Values estimated by a neural network for materials that may not exist (not simulated directly).

## Ba2 Co1 O6 Sb1 (I4/mmm)
ML-r2SCAN+U results
hole mass: 1.84 m_e

## Si11H10O2 (P21)
ML-r2SCAN+rVV10 results
hole mass: 1.70 m_e